Estimates for ideal, clean interfaces

ML-estimated r2SCAN+rVV10 predicts that Ru5Si3(010) [Pbam] on BaAg2(011) [Imma] has a work of separation per unit area of 2.1 J/m².
ML-estimated r2SCAN+rVV10 gives Hf5Ge3(0001) [P63/mcm] on ZnS(0001)A [P63mc] (remark: this method failed a lab check: work of separation) a work of separation per unit area of 2.4 J/m².
ML-estimated r2SCAN+rVV10 gives NbO(100) [Pm-3m] on Cu2CdSiTe4(001) [I-42m] (remark: this method failed a lab check: work of separation) a work of separation per unit area of 2.5 J/m².
ML-estimated r2SCAN+rVV10 gives Pnma Pt2Ge3(100) on P63/mmc Ti2GaC(0001) a work of separation per unit area of 4.2 J/m².
ML-estimated r2SCAN+rVV10 predicts that Pm-3m CoGa(110) on Fd-3m SrPd2(100) has a work of separation per unit area of 2.6 J/m².
ML-estimated r2SCAN+rVV10 predicts that Ru5Si3(010) [Pbam] on Ti2GaC(0001) [P63/mmc] has a work of separation per unit area of 5.1 J/m².
ML-estimated r2SCAN+rVV10 gives ZrSiS(001) [P4/nmm] on HfIr3(100) [Pm-3m] a work of separation per unit area of 2.5 J/m².
ML-estimated r2SCAN+rVV10 predicts that P-3m1 Ni2In3(10-10) on Im-3m Mo(110) has a work of separation per unit area of 3.4 J/m².